# Predictions of a model fitted to DFT for possibly hypothetical materials

[ML-r2SCAN] Ca3Rh2Sn4 [C2/m]: ΔE_f = -0.67 eV/atom
[ML-r2SCAN] In2CaGeO6 [C2221]: average electron effective mass = 0.30 m_0